Machine-learning estimates for materials that may not exist (not calculations):

ErFO (P2_1/c), (001)-oriented surface
functional: ML-r2SCAN+rVV10
remark: 4f levels left out
ionization potential (IP): 6.8 eV

Ag3ClI3Na (P6_3mc), (10-10)-oriented surface
functional: ML-DFT (r2SCAN)
ionization potential (IP): 6.1 eV

AuPoRb (Pmma), (012)-oriented surface
functional: ML-r2SCAN+rVV10
ionization potential (IP): 4.0 eV

C14H8N4S2 (P2_1/c), (100)-oriented surface
functional: ML-DFT (r2SCAN)
ionization potential (IP): 5.2 eV

AgF7Sr2 (C2/c), (31-1)-oriented surface
functional: ML-r2SCAN+rVV10
ionization potential (IP): 8.0 eV

BaIn4Te4Pb (R3), (10-10) surface
functional: ML-DFT (r2SCAN)
ionization potential (IP): 4.6 eV

Ba4Ir3LaO12 (C2/m), (100)-oriented surface
functional: ML-DFT (r2SCAN)
ionization potential (IP): 2.4 eV

C2O7S (C2), (13-1)-oriented surface
functional: ML-r2SCAN+rVV10
ionization potential (IP): 8.6 eV